Estimates, from a fitted model

Columns: ML-estimated fundamental gap [eV]; ML-estimated bulk modulus K [gigapascals]; ML-estimated modulus of rigidity [GPa]; ML-estimated linear thermal expansion coefficient [10⁻⁶/K]
HoLiS2 3.50, 52, 32.7, 16.6
La1.8Nd0.2VCoO6 0.42, 151, 60, 11.5
C2CuF2Se2O6 2.67, 25.2, 16.2, 19.9
Ba2Se5 1.63, 32.6, 18.3, 16.5
CuYSO (P4/nmm) 2.99, 99, 46.7, 13.4
Mo2SmKO8 3.79, 61, 25.8, 13.8
Rb0.3K2.7Bi 0.28, 14.1, 6.8, 38.3
Cr4ZnSe3S4 1.15, 77, 36.6, 8.9
K0.1Rb0.9Cd4Ga5Se12 2.19, 32.2, 16.3, 10.3
Br3Ni2Pb 1.94, 24.1, 10.7, 20.9
Cu0.63Ag0.37InTe2 0.92, 39.0, 17.4, 8.4
Fe0.98Cr0.02Br3 1.70, 14.4, 8.9, 26.4
Lu0.29Yb0.71VO4 3.68, 145, 56, 4.8
Tb2Ba3As4O16 4.76, 78, 38.4, 11.2
LaKS3 2.69, 33.3, 17.1, 17.7
NaBi3Br2O4 2.82, 47.7, 22.3, 20.6
TaScN2O 1.92, 216, 121, 7.4
CsPb0.06Sr0.94F3 8.50, 39.7, 20.1, 23.7
GaSe0.61Te0.39 1.77, 33.7, 17.5, 10.4
Ga0.938In0.062As0.1Sb0.9 0.63, 57, 32.6, 6.7
TeFeSe4 (P2/m) 0.84, 32.4, 19.1, 17.9
Rb4P2O5 5.67, 27.5, 13.1, 29.5
AgEuPSe4 2.01, 33.2, 14.4, 14.2
Ir0.469Rh0.201Se2 0.64, 98, 59, 10.3